# Output of a DFT surrogate for materials that may not exist

ML-r2SCAN+rVV10 with HSE06 band edges run on monolayer SnS/PtTe2 interface (remark: this method failed a lab check) finished: ΦBn = 1.15 eV
ML-r2SCAN+rVV10 with HSE06 band edges run on monolayer SnO/NbN(100) interface (remark: this method failed a lab check) finished: ΦBn = 1.36 eV